## ML α-In2Se3 (tetrahedral In down) contacted by TiS2
ML-r²SCAN+rVV10 results
unrelaxed work of separation: 0.24 J/m²